Ga4SiO8 [C2/m] was studied in ML-DFT-r2SCAN, where its average longitudinal optical (LO) phonon energy equals 77 meV.